| compound | symmetry | system | functional | remark | result |
|---|---|---|---|---|---|
| amorphous Ti57Si29La9W5 | - | - | ML-DFT-r2SCAN | a learned potential made the glass | density ρ 5.3 g/cm³ |
| amorphous Sn72Zn17Ga11 oxide | - | - | ML-r2SCAN with HSE06's shift | a learned potential made the glass; this method failed a lab check | estimated Tauc band gap 2.2 eV |
| CdTa5Ru6 | Immm | - | ML-DFT-r2SCAN | - | ΔH_f -0.3 eV atom⁻¹ |
| In0.9375Ga0.0625As0.375P0.625/InP interface on In0.75Al0.25As(001) | - | - | ML-HSE06 with spin–orbit coupling | this method failed a lab check | valence band step from InP to In0.9375Ga0.0625As0.375P0.625 0.1 eV |
| amorphous aluminum silicon zirconium boron oxynitride (Si/(Al+Si+Zr+B) = 0.38, Zr/(Al+Si+Zr+B) = 0.1, B/(Al+Si+Zr+B) = 0.09, N/(N+O) = 0.45) | - | - | ML-r2SCAN+rVV10 | a learned potential made the glass | density ρ 3.2 g/cm³ |
| In0.25Ga0.75As0.1875Sb0.8125/In0.4375Ga0.5625Sb interface on InAs0.375P0.625(001) | - | - | ML-HSE06 with spin–orbit coupling | this method failed a lab check | conduction band step from In0.25Ga0.75As0.1875Sb0.8125 to In0.4375Ga0.5625Sb 0.1 eV |
| tetragonal ordered LiIn0.5Al0.5S2(101) surface | I-4 | - | ML-DFT-r2SCAN | - | γ_surf 0.6 J m-2 |
| Rb2CeY2S6 | C2/m | - | ML-r2SCAN and r2SCAN+rVV10 | - | ε(0) 12 |
| amorphous Al46La37Si17 oxide | - | - | ML-DFT-r2SCAN | a learned potential made the glass | estimated gap with tail states 4.3 eV |
| tetragonal Bi2ErO4Cl | P4/mmm | - | ML-DFT-r2SCAN | without LO-TO splitting | highest-frequency Γ mode without LO–TO splitting 550 cm-1 |
| monoclinic Fr3Ag3PPt2Se3S6 | C2/m | - | ML-r2SCAN+rVV10 | - | estimated E_g 0.6 eV |
| Li3SbSe4 | P2/c | (011) surface, from the bulk band edges | ML-DFT-r2SCAN | - | ionization energy 5.6 eV |
| triclinic SrLiPO4 | P1 | - | ML-DFT-r2SCAN | - | ε(0) 8 |
| CaTiO3 (100)/Pt (111) interface | - | - | ML-r2SCAN+rVV10 with HSE06 band edges | - | n-type SBH 0.7 eV |
| Sr2ZnSi2O7 | P-421m | Si and Zn on each other's sites, charge: 0 | ML-DFT-r2SCAN | - | formation energy of a close antisite pair 1.9 eV |
| bcc Nb | - | Cu at infinite dilution | ML-DFT-r2SCAN | - | heat of solution with respect to the pure elemental solute 0.5 eV |